Estimated by a model fitted to DFT

Task: estimate the surrogate HSE06 result for Sb on Hf's site next to W on Zr's site in HfZrO4 [Pc] (an ordered alloy) (remark: shallow levels aren't counted).
Answer: -2/-4 level, VBM-referenced 5.13 eV

Task: estimate the ML-HSE06 result for Cr at an interstitial site and substitutional Te on the Si site side by side in 4H-SiC (remark: shallow levels aren't counted).
Answer: transition level for 0/-1 relative to the VBM 2.99 eV

Q: What does ML-estimated HSE06 give for the Si_Zr-W_Zr complex in monoclinic ZrO2 [P21/c] (remark: shallow levels aren't counted)?
A: The ε(+1/0) − E_V is 3.73 eV.

Q: What does ML-predicted HSE06 give for boron replacing a hafnium atom next to a manganese atom occupying a hafnium site in monoclinic HfO2 (remark: shallow levels aren't counted)?
A: The ε(0/-1) above the valence band maximum is 1.55 eV.

Task: estimate the surrogate HSE06 result for the Cd_Al-Cu_i complex in α-Al2O3 (remark: shallow levels aren't counted).
Answer: transition level above valence band (+2/+1) 1.12 eV

Task: estimate the ML-predicted HSE06 result for a complex of Fe on the Ga site and substitutional Hf on the Ga sublattice in hexagonal GaN (remark: shallow levels aren't counted).
Answer: transition level above valence band (+1/0) 2.14 eV

Task: estimate the ML-predicted HSE06 result for the first-neighbour pair formed by the Cu-on-Si substitution and an interstitial F atom in alpha-quartz SiO2 (remark: shallow levels aren't counted).
Answer: energy of the 0/-1 transition above the valence band top 1.87 eV